Estimates from a network trained on simulations for possibly hypothetical materials

Calculations on GaAs(100) with a Ti₃AlC₂ overlayer with ML-r²SCAN yield an interface energy of -0.8 J/m². With ML-GGA-PBEsol, we obtain for Mo2CoSi2In10 (P4/mmm) a bulk modulus of 89 GPa. Calculations on ML HfSe₂ supported on Ru(101̄1) with ML-r²SCAN+rVV10 yield a unrelaxed work of separation of 1.5 J/m². Calculations on RbSr₆In₆Bi₃Se₂₀ (P1) with ML-r²SCAN+rVV10 yield a shear modulus of 16 GPa. Calculations on Y₀.₅Bi₀.₅LuO₃/SrHf₀.₇₅Sn₀.₂₅O₃ on NaNbO₃(001) with an ML model of a dielectric-dependent hybrid+SOC (remark: this method failed a lab check) yield an electron barrier from the first layer into the second of 0.9 eV. With ML-r²SCAN+rVV10, we obtain for ZnPuCl₆ (C2) a mean electron effective mass of 16 electron masses. Calculations on PdBe2TiO6 (R3) with ML-r²SCAN+U yield a mean electron effective mass of 1.7 electron masses. With ML-r²SCAN, we obtain for ZrMoGa₃ (C2/m) a predicted band gap of 0.0 eV.